Estimated by a model fitted to DFT

Calculations on trigonal TiSe2(0001) with an orthorhombic TiGe2(010) overlayer with ML-predicted r²SCAN+rVV10 yield a separation work of 0.63 J/m2.

Calculations on Cmcm Nb2B3(010) on P63/mmc Re(0001) with ML-predicted r²SCAN+rVV10 yield a separation work of 4.8 J/m2.

Calculations on monoclinic Zn3Mo2O9(001) with a tetragonal Ba4Sb2O(001) overlayer with ML-predicted r²SCAN+rVV10 yield a separation work of 1.3 J/m2.

With ML-predicted r²SCAN+rVV10, we obtain for hexagonal Ti2InN(0001) with a cubic InTe(110) overlayer a separation work of 2.73 J/m2.

With ML-predicted r²SCAN+rVV10, we obtain for monoclinic Cu2SnS3(010) with a cubic HfRu(110) overlayer (remark: this method failed a lab check: work of separation) a separation work of 2.74 J/m2.

Calculations on tungsten carbide-type MoC(10−10) covered by Cu3Au(111) with ML-predicted r²SCAN+rVV10 (remark: this method has passed no lab check, and failed one on pairs that react) yield an ideal work of separation (W_sep) of 3.3 J/m2.

With ML-predicted r²SCAN+rVV10, we obtain for cubic Rb2PtCl6(110) with a tetragonal Nb5Se4(100) overlayer (remark: this method failed a lab check: work of separation) a separation work of 0.63 J/m2.

With ML-predicted r²SCAN+rVV10, we obtain for P-3m1 PtTe2(0001) on Pm-3n V3Sb(100) a separation work of 2.05 J/m2.

Calculations on F-43m InP(100) on P-4m2 InGaAs2(001) [zincblende (100)] with ML-predicted r²SCAN+rVV10 yield a separation work of 1.78 J/m2.

Calculations on Pm-3n Mo3Ga(111) on P63/mmc Os(10-10) with ML-predicted r²SCAN+rVV10 yield a separation work of 5.35 J/m2.

With ML-predicted r²SCAN+rVV10, we obtain for hexagonal LaCu2(10-11) with a tetragonal Mo2N(001) overlayer a separation work of 2.49 J/m2.

With ML-predicted r²SCAN+rVV10, we obtain for P6/mmm HfB2(11-20) on Pm-3n Nb3Au(100) a separation work of 4.95 J/m2.